# ML estimates for materials that may not exist

Crystal	Space group	Case	Theory	Remark	Result
Na3SnSb3	P21/c	(100) surface	ML-r²SCAN+rVV10	-	surface energy γ 0.32 J/m²
FeCo2Se4	Cm	-	ML-r²SCAN	without LO-TO splitting	highest phonon wavenumber at q = 0 (without LO–TO splitting) 269 cm⁻¹
Sc6HfN6(01-15)	R-3	-	ML-r²SCAN	-	surface energy γ 1.76 J/m²
spinel Mg2GeO4	-	N_O defect	ML-HSE	further charges may be stable	trap level Et − Ev (+/0) 1.62 eV
amorphous Na44La38Zr18 oxynitride with 28% N	-	-	ML-r²SCAN+rVV10	a learned potential made the glass	Young's modulus of elasticity 62 GPa
K3BiBr6(10-2)	P21/c	-	ML-r²SCAN	-	surface energy γ 0.15 J/m²
CaZrO5	I41	-	ML-r²SCAN	without LO-TO splitting	highest phonon wavenumber at q = 0 (without LO–TO splitting) 996 cm⁻¹
Sr8Ti8Mn2Ge3N18	Pmm2	-	ML-r²SCAN	-	bulk modulus B 120 GPa
Fm-3m NaBr(100)/Fm-3m PtIn2(111) stack	-	-	ML-r²SCAN+rVV10	this method failed a lab check	work of separation (WoS) 0.40 J/m²
Ge4Se9	Pca21	H_Se defect	ML-r²SCAN+rVV10 with HSE06 band edges	further charges may be stable	trap level Et − Ev (+/0) 1.04 eV
MnCoSi	P3m1	-	ML-r²SCAN, quasi-harmonic to first order	-	mean linear thermal expansion coefficient at 300 K from r2SCAN 12.1 10⁻⁶/K
CH7LiY9	C2/c	C_Y + Y_C antisite pair, charge: 0	ML-r²SCAN+rVV10	-	formation energy of a close antisite pair 6.76 eV
P-3m1 BaMg2P2(10-11)/P42/mnm FeF2(101) junction	-	-	ML-r²SCAN+rVV10 with HSE06 band edges	-	VBO (BaMg2P2 − FeF2) 0.87 eV
LiCu2SbS4	P-1	-	ML-r²SCAN	-	hole effective mass 1.11 m0
Ba3NaGa20PtAu11	Pmma	-	ML-r²SCAN+rVV10	-	shear modulus 27.7 GPa
In0.1875Al0.125Ga0.6875As–InxGa1−xP (x = 0.3125) heterointerface, (001) orientation, at the in-plane lattice constant of GaAs	-	-	ML-HSE06 with spin–orbit coupling	this method failed a lab check	VBO (In0.1875Al0.125Ga0.6875As − In0.3125Ga0.6875P) 0.42 eV
Fm-3m RbF(100)/Pnma Sr3GeO(100) junction	-	-	ML-r²SCAN+rVV10 with HSE06 band edges	-	VBO (RbF − Sr3GeO) -6.85 eV
CsK3Na2Li12Sb6	P-1	-	ML-r²SCAN+rVV10	-	hole effective mass 0.62 m0
Ba5As4(001)	Cmce	from the bulk band edges	ML-HSE	-	ionization potential 2.11 eV
Rh5Sb2O12	C2	-	ML-r²SCAN+U	-	conduction-band effective mass 5.3 m0
InxGa1−xAs (x = 0.625)–In0.1875Al0.1875Ga0.625As heterointerface, (001) orientation, at the in-plane lattice constant of In0.1875Ga0.8125As	-	-	ML-HSE06 with spin–orbit coupling	this method failed a lab check	VBO (In0.625Ga0.375As − In0.1875Al0.1875Ga0.625As) 0.25 eV
CaSn4Se5	R-3m	(0001) surface	ML-r²SCAN+rVV10	-	surface energy γ 0.35 J/m²
bilayer RhBr3	-	-	ML-r²SCAN+rVV10	this method failed a lab check	reversible work of separation per unit interface area 0.227 J/m²
crystalline HfAlC2 on amorphous ZrO2	-	-	ML-r²SCAN	a learned potential made the glass	rigid work of separation 3.66 J/m²
Au(111) on a B-type pentoxide-structured Nb2O5(110) substrate	-	-	ML-r²SCAN+rVV10	this method failed a lab check	interfacial cleavage energy 0.68 J/m²
amorphous Ti19Ga6Sb11Te64	-	-	ML-r²SCAN with HSE06's shift	a learned potential made the glass; this method failed a lab check	predicted optical band gap Eg from the Tauc plot 0.92 eV
GaAs1−xPx (x = 0.125)–Al0.5Ga0.5As0.5Sb0.5 heterointerface, (001) orientation, at the in-plane lattice constant of GaAs	-	-	ML-HSE06 with spin–orbit coupling	this method failed a lab check	VBO (GaAs0.875P0.125 − Al0.5Ga0.5As0.5Sb0.5) -0.46 eV
NaInTi2O6	Pmc21	-	ML-PBE0	-	high-frequency relative permittivity 4.79
SnCd2Te3	Cm	-	ML-r²SCAN+rVV10	-	hole effective mass 0.47 m0
ScTi7Si3Ge21(110)	Fm-3m	-	ML-RPBE	-	RPBE-calculated nitrogen adsorption energy ΔE_N* -0.70 eV
Ba5Zr2TaGa3Si2O20	P-1	-	ML-GW (G₀W₀@r²SCAN)	-	predicted electronic band gap 6.30 eV
Fm-3m KCl(100)/I-42d CuPN2(100) junction	-	-	ML-r²SCAN+rVV10 with HSE06 band edges	-	VBO (KCl − CuPN2) -1.92 eV